Surrogate-model predictions

When Ibam Ba2ZnBi2(010) on I-43d Sc4C3(100) is calculated with ML-predicted r2SCAN+rVV10, the interface separation energy is 1.1 J/m².
We ran ML-predicted r2SCAN+rVV10 on TiH₂(101)/PbSb₂O₆(11-20) (remark: this method failed a lab check: work of separation) and found that its interface separation energy is 2.7 J/m².
When Mo₃Ga(100)/Pa(101) is calculated with ML-predicted r2SCAN+rVV10, the interface separation energy is 4.6 J/m².
When AgInTe₂(110)/InGaSb₂(100) [zincblende (110)] is calculated with ML-predicted r2SCAN+rVV10, the interface separation energy is 1 J/m².
We ran ML-predicted r2SCAN+rVV10 on ThTe(110)/TiPtSn(110) (remark: this method failed a lab check: work of separation) and found that its interface separation energy is 2 J/m².
We ran ML-predicted r2SCAN+rVV10 on Sr₂Ru₃O₁₀(100)/HfIr₃(100) and found that its interface separation energy is 2.9 J/m².
We ran ML-predicted r2SCAN+rVV10 on Pm-3m BaNbO3(110) on P6/mmm TiB2(10-11) and found that its interface separation energy is 2 J/m².
We ran ML-predicted r2SCAN+rVV10 on Pd₃Sn(111)/ScAl₃(110) and found that its interface separation energy is 3 J/m².
When MgRh₂O₄(100)/BaZrO₃(100) is calculated with ML-predicted r2SCAN+rVV10, the interface separation energy is 2.2 J/m².
We ran ML-predicted r2SCAN+rVV10 on La(111) in contact with OsO₂(101) (rutile type) (remark: this method has passed no lab check, and failed one on pairs that react) and found that its work of interfacial separation per unit area is 4.4 J/m².
When Re(0001) in contact with ZrO₂(210) (polar orthorhombic hafnia structure) is calculated with ML-predicted r2SCAN+rVV10 (remark: this method failed a lab check: a work of adhesion's change between two substrates), the work of interfacial separation per unit area is 1.8 J/m².
When Sb₂Te(0001)/ZrW₂(110) is calculated with ML-predicted r2SCAN+rVV10, the interface separation energy is 2.9 J/m².
We ran ML-predicted r2SCAN+rVV10 on RhSi(100)/Ta(100) and found that its interface separation energy is 4.4 J/m².
When I4/mcm Ta2Ni(110) on R-3m B(10-11) is calculated with ML-predicted r2SCAN+rVV10 (remark: this method failed a lab check: work of separation), the interface separation energy is 6.2 J/m².
When Cmcm NaAlF4(010) on Pm-3m CsBr(110) is calculated with ML-predicted r2SCAN+rVV10, the interface separation energy is 0.3 J/m².
We ran ML-predicted r2SCAN+rVV10 on Pt(111) in contact with IrSi(011) (MnP type) (remark: this method has passed no lab check, and failed one on pairs that react) and found that its work of interfacial separation per unit area is 3.6 J/m².
When Fm-3m BaS(100) on Fm-3m KI(100) is calculated with ML-predicted r2SCAN+rVV10, the interface separation energy is 0.2 J/m².
When Pnma PtGe(011) on P4/mmm NbIr(101) is calculated with ML-predicted r2SCAN+rVV10, the interface separation energy is 2.9 J/m².
When CuAu(101)/InVO₄(010) is calculated with ML-predicted r2SCAN+rVV10 (remark: this method failed a lab check: work of separation), the interface separation energy is 0.9 J/m².
When P63/mmc WSe2(0001) on R-3m RbErS2(10-14) is calculated with ML-predicted r2SCAN+rVV10, the interface separation energy is 0.3 J/m².
When Ti₆Ge₅(010)/Ga₂Te₅(101) is calculated with ML-predicted r2SCAN+rVV10 (remark: this method failed a lab check: work of separation), the interface separation energy is 1.7 J/m².
When Li₃As(10-10)/HfSe₂(0001) is calculated with ML-predicted r2SCAN+rVV10, the interface separation energy is 0.4 J/m².